Surrogate-model predictions

Compound	Functional	Work of separation [J/m²]
HfH2(112) (I4/mmm) grown on PdCoO2(01-15) (R-3m)	ML-predicted r2SCAN+rVV10	3.73
Pm-3m TiTc(100) on I41/amd Mo2N(101)	ML-predicted r2SCAN+rVV10	5.9